Output of a DFT surrogate for materials that may not exist:

Task: estimate the ML-DD-RSH-CAM result for iodine substituting for tellurium in As2Te3 (C2) (remark: further charges may be stable).
Answer: transition level ε(+/0) measured from the VBM 0.78 eV